Surrogate-model predictions

alpha-alumina, complex of a hydrogen interstitial and a copper interstitial by surrogate DFT-HSE06 -> E_bind for neutral pair from neutral constituents (> 0 is attractive) 4.07 eV
m-hafnium oxide, complex of a vanadium interstitial and substitutional tin on the hafnium site by ML-DFT-HSE06 -> E_bind for Sn_Hf′′ + vanadiumᵢ′ -> (Sn_Hf–vanadiumᵢ)′′′ (> 0 is attractive) 0.21 eV